# Neural-network predictions for real and hypothetical materials (not first-principles results)

We ran ML-r2SCAN+rVV10 on Im-3m Mo(100) on Pnnm RuP2(010) (remark: this method failed a lab check) and found that its work of separation is 3.97 J/m².